Surrogate-model predictions

ML-HSE06 gives a P_Si substitution beside Mg replacing a C atom in 4H-SiC a binding energy (positive if they attract) (Mg_C(+1) + P_Si(+1) → Mg_C–P_Si(+2)) of 0.69 eV.

estimated HSE06 predicts that substitutional Sc on the In sublattice paired with an In vacancy in zinc-blende InP (remark: shallow levels aren't counted) has a position of the -2/-3 level above the VBM of 1.02 eV.

surrogate HSE06 gives the F_O-Se_O pair in baddeleyite-type HfO2 a binding energy (positive if they attract) (between neutral defects) of 0.51 eV.

ML-predicted HSE06 predicts that substitutional F on the Ge sublattice paired with Si substituting for Ge in α-Ge (remark: shallow levels aren't counted) has a transition level above valence band (0/-1) of 0.55 eV.

ML-estimated HSE06 predicts that a H interstitial beside Ag at a Cu site in cuprite Cu2O has a binding energy with the Fermi level at mid-gap of 0.22 eV.

surrogate HSE06 predicts that interstitial Fe next to interstitial Si in silicon has a pair binding energy for a Fermi level at the valence band's top of 0.1 eV.

ML-estimated HSE06 predicts that interstitial Na as a nearest neighbour of a single Cu interstitial in beta-Ga2O3 (remark: shallow levels aren't counted) has a +3/+2 ionization level above the VBM of 1.49 eV.

estimated HSE06 gives calcium in place of one yttrium atom next to tin replacing an yttrium atom in bixbyite Y2O3 a neutral-state association energy of 4.26 eV.

estimated HSE06 predicts that a nearest-neighbor pair of Re on the Zr site and a Hf_Si substitution in ZrSiO4 (space group I41/amd) (remark: shallow levels aren't counted) has a position of the 0/-1 level above the VBM of 5.39 eV.

surrogate HSE06 gives C on O's site next to F on O's site in alpha-quartz GeO2 (space group P3121) (remark: shallow levels aren't counted) a +3/+1 ionization level above the VBM of 1.57 eV.

surrogate r2SCAN gives the +2 state of Be_i in zinc-blende ZnSe a kinetic barrier to long-range diffusion of 0.64 eV.

ML-predicted HSE06 predicts that C on Al's site next to C on N's site in wurtzite AlN (remark: shallow levels aren't counted) has a 0/-2 thermodynamic level (from VBM) of 4.6 eV.

estimated HSE06 predicts that one Mg atom in place of a host O atom adjacent to B occupying one Mg site in rock-salt MgO has a E_B (neutral) of 4.64 eV.

ML-predicted HSE06 predicts that strontium at an aluminum site paired with an extra, interstitial carbon atom in θ-Al2O3 (remark: shallow levels aren't counted) has a location of ε(0/-1) above the valence band edge of 3.76 eV.

estimated HSE06 gives the nearest-neighbour configuration of Mg on the Mo sublattice and a single S vacancy in 2H-MoS2 (space group P63/mmc) a binding energy (attraction positive) for Mg_Mo(-2) + v_S(-1) → Mg_Mo–v_S(-3) of 0.35 eV.

surrogate HSE06 gives the Na_Zn-Re_Zn pair in wurtzite ZnO (remark: shallow levels aren't counted) a E_C − ε(+1/0) of 0.15 eV.

ML-estimated HSE06 gives a complex of substitutional La on the Ga site and Cd occupying one Ga site at nearest-neighbour separation in wurtzite GaN (space group P63mc) a binding energy of the neutral pair of 0.33 eV.

ML-estimated HSE06 gives vacancy-assisted Ge on Zr sites (with V_Zr) with charge -4 in tetragonal ZrO2 a migration enthalpy of 2.88 eV.

ML-HSE06 predicts that a nearest-neighbor pair of interstitial carbon and molybdenum substituting for hafnium in hafnon (HfSiO4) has a binding energy with pair and constituents neutral of 1.48 eV.

ML-predicted HSE06 gives the nearest-neighbour pair of a single Se atom replacing S and one Se atom in place of a host S atom in 2H-WS2 a binding energy with the Fermi level at mid-gap of -0.1 eV.

ML-estimated HSE06 gives Zn on Si's site next to interstitial Be in alpha-quartz SiO2 (space group P3221) a neutral complex dissociation energy of 9.37 eV.

surrogate HSE06 gives substitutional Te on the O sublattice next to W substituting for In in bixbyite In2O3 (remark: shallow levels aren't counted) a transition level above valence band (+3/+2) of 2.44 eV.

surrogate r2SCAN gives Nb(N) diffusing via V(N) in TiN (space group Fm-3m) (rock-salt) an energy barrier for diffusion (excluding formation) of 3.85 eV.

surrogate r2SCAN gives interstitially diffusing Ge in the +2 charge state in GaP (space group F-43m) (zinc-blende) a long-range migration barrier of 1.36 eV.